According to ML-r2SCAN meta-GGA, Ba3 O4 Se4 V2 (Pca2_1, orthorhombic) has a r2SCAN-calculated ε_inf of 5.00. At the ML-r²SCAN with HSE06 band edges level, TiRu on top of InGaP2(110) (remark: this method failed a lab check) shows an n-type Schottky barrier height of 0.74 eV. According to ML-r2SCAN meta-GGA, LaS on 4H-SiC(000-1) has an energy per unit interface area of 2.03 J/m². At the ML-r²SCAN+D3 level, melt-quenched amorphous GeTe (atomic ratio Ge:Te = 14:86) (remark: a learned potential made the glass) shows a ΔEf of 0.09 eV atom⁻¹. According to ML-r²SCAN+rVV10 with HSE06 band edges, a Ti(0001) coating on CaF2(110) has an n-type Schottky barrier height of 2.59 eV. According to ML-r²SCAN+rVV10 with HSE06 band edges, a Pd(001) coating on NaF(001) has an n-type Schottky barrier height of 4.47 eV. According to ML-r²SCAN+rVV10, BaAgAsS4 (I-4) has an effective mass of holes of 1.50 m_e. According to ML-r2SCAN meta-GGA, Ca1 F6 Zn2 (C2/m, monoclinic) has an effective mass of holes of 4.7 m_e. At the ML-r²SCAN+U level, Fe1 In1 O5 Pt1 (P-1, triclinic) shows an average electron effective mass of 2.8 m_e. At the ML-HSE06 hybrid DFT level, Mg12 Mn1 O16 V2 Zn1 (Cmc2_1, orthorhombic) shows an estimated electronic band gap of 2.65 eV. According to ML-r2SCAN meta-GGA, Al1 Au3 Zr2 (Fmmm, orthorhombic) has a bare plasma frequency ωpl of 4.41 eV. According to ML-HSEsol, Ge2 Pu1 Rb4 Se8 (P-1, triclinic) (remark: without LO-TO splitting) has an ω_max(Γ) of 307 cm-1. At the ML-r2SCAN meta-GGA level, the crystalline Ru3Ti/a-Al2O3 interface (remark: a learned potential made the glass; this method failed a lab check) shows an effective work function (EWF) of 4.49 eV. According to ML-r²SCAN with HSE06 band edges, a substitutional Li impurity at the Zn site in S1 Zn1 (F-43m, cubic) (remark: further charges may be stable) has a charge-state transition level (-1/0) referenced to the VBM of 0.25 eV. According to ML-r2SCAN meta-GGA, Ag4 Ba3 Cu3 F18 Li2 (C2, monoclinic) has an effective mass of holes of 15.5 m_e. According to ML-r²SCAN+rVV10, a bilayer of MgCu3Cl2(SH)6 (remark: this method failed a lab check) has a work of adhesion of 0.388 J/m².